Neural-network predictions for known or invented materials:

film of AuMo on amorphous Al2O3
functional: ML-r2SCAN
remark: a learned potential made the glass; this method failed a lab check
effective work function: 4.51 eV

bcc Al, (100) surface
functional: ML-r2SCAN+D4
work function: 4.26 eV

film of GaW on amorphous ZrO2, with 7 interfacial O atoms per nm²
functional: ML-r2SCAN
remark: a learned potential made the glass; this method failed a lab check
effective work function: 4.40 eV

Y2Pd2Pb in P4/mbm
functional: ML-HSE06
estimated band gap: 0.00 eV

film of largely disordered ZnY on amorphous Al2O3, with 7 interfacial O atoms per nm²
functional: ML-r2SCAN
remark: a learned potential made the glass; this method failed a lab check
effective work function: 3.35 eV

In0.3125Al0.6875As–In0.1875Al0.0625Ga0.75As0.375Sb0.625 heterointerface, (001) orientation, at the in-plane lattice constant of InP
functional: ML-HSE06 + SOC
remark: this method failed a lab check
hole barrier from the first layer into the second: -0.88 eV

P6_3/mmc Pr (0001) grown on Imma BaPbO3 (001)
functional: ML-r2SCAN+rVV10
remark: this method failed a lab check
work of separation: 5.48 J/m²

CdCo2O4 spinel
functional: ML-r2SCAN
electronic permittivity by r2SCAN: 6.78

In0.8125Ga0.1875P–Zn0.5625Cd0.4375Se0.9375Te0.0625 heterointerface, (001) orientation, at the in-plane lattice constant of In0.25Ga0.75As
functional: ML-HSE06 + SOC
remark: this method failed a lab check
electron barrier from the first layer into the second: -0.10 eV

Gd7Ni16BiO8 (gadolinium nickel bismuth oxide) in R-3c
functional: ML-r2SCAN
resistivity at 300 K: 86 μΩ cm

β-Al0.75Ga1.25O3/β-AlGaO3 on β-Al0.25Ga1.75O3(010)
functional: an ML model of a dielectric-dependent hybrid + SOC
remark: this method failed a lab check
electron barrier from the first layer into the second: 0.31 eV

Pt (001)/YSi (111) stack
functional: ML-r2SCAN+rVV10
remark: this method failed a lab check
work of separation: 4.52 J/m²